Estimated by a model fitted to DFT

ML-predicted r²SCAN+rVV10 gives BaTiF6(10-10) [R-3m] with a Mo5Ge3(110) [I4/mcm] overlayer (remark: this method failed a lab check: work of separation) a work of separation (WoS) of 0.75 J m-2. ML-predicted r²SCAN+rVV10 gives TiAl(101) in contact with TiB(101) (remark: this method has passed no lab check, and failed one on pairs that react) an interfacial cleavage energy of 3.71 J m-2.